Estimated by a model fitted to DFT

## diamond, Be on C's site next to interstitial Cr
ML-estimated HSE06 results
pair binding energy (Be_C(-1) + Cr_i(+1) → Be_C–Cr_i(0)): 4.95 eV